Surrogate-model predictions

Q: What does estimated r2SCAN+rVV10 give for F-43m LiAlGe(110) on F-43m BAs(110)?
A: The work of separation is 1.2 J m-2.

Q: What does estimated r2SCAN+rVV10 give for P63mc ZnS(10-10) [4H polytype] on R-3m RbLaO2(0001)?
A: The work of separation is 0.3 J m-2.

Q: What does estimated r2SCAN+rVV10 give for Fd$\bar{3}$m LuIr$_2$(110) on a Fm$\bar{3}$m Al(111) substrate?
A: The work of separation is 4.2 J m-2.

Task: estimate the estimated r2SCAN+rVV10 result for a tetragonal Zr₃GeO₈(001)/cubic K₂PtCl₆(111) junction.
Answer: work of separation 0.3 J m-2

Task: estimate the estimated r2SCAN+rVV10 result for Fm$\bar{3}$m Co$_2$FeAl(110) on an Imma BaAg$_2$(011) substrate.
Answer: work of separation 1.9 J m-2

Q: What does estimated r2SCAN+rVV10 give for P6/mmm SrPd$_5$(0001) on a Pm$\bar{3}$m NbRh$_3$(110) substrate?
A: The work of separation is 4.5 J m-2.

Q: What does estimated r2SCAN+rVV10 give for P4/nmm BiOCl(001) on an I$\bar{4}$ ZnGa$_2$Se$_4$(100) substrate?
A: The work of separation is 0.2 J m-2.

Q: What does estimated r2SCAN+rVV10 give for R$\bar{3}$ MgTiO$_3$(01$\bar{1}$2) on a Pca2$_1$ HfO$_2$(110) substrate?
A: The work of separation is 2.2 J m-2.

Q: What does estimated r2SCAN+rVV10 give for Cmc21 Bi2SiO5(100) on Cm InGa3N4(010) [wurtzite (11-20)]?
A: The work of separation is 2.6 J m-2.

Task: estimate the estimated r2SCAN+rVV10 result for I4/mmm Y$_2$BiO$_2$(001) on a Fd$\bar{3}$m Ge(110) substrate (remark: this method failed a lab check: work of separation).
Answer: work of separation 2.5 J m-2

Q: What does estimated r2SCAN+rVV10 give for I4/mmm Y$_2$BiO$_2$(103) on an Immm RbO(011) substrate (remark: this method failed a lab check: work of separation)?
A: The work of separation is 0.3 J m-2.

Q: What does estimated r2SCAN+rVV10 give for P6$_3$/mmc Cd(10$\bar{1}$0) on a P6$_3$/mmc Sr(10$\bar{1}$1) substrate?
A: The work of separation is 1.4 J m-2.

Q: What does estimated r2SCAN+rVV10 give for R$\bar{3}$m HgIn(01$\bar{1}$2) on an I4/mcm W$_5$Si$_3$(110) substrate?
A: The work of separation is 2.2 J m-2.

Task: estimate the estimated r2SCAN+rVV10 result for P$\bar{3}$m1 Ag$_2$F(01$\bar{1}$1) on a Fm$\bar{3}$m Li$_2$O(111) substrate (remark: this method failed a lab check: work of separation).
Answer: work of separation 0.8 J m-2

Q: What does estimated r2SCAN+rVV10 give for Pm$\bar{3}$m Ti$_3$AlN(110) on a P4$_2$/mnm Ti$_2$N(110) substrate?
A: The work of separation is 4.5 J m-2.

Task: estimate the estimated r2SCAN+rVV10 result for Cmcm TiSi$_2$(010) on a Pm$\bar{3}$m TbZn(100) substrate.
Answer: work of separation 3.9 J m-2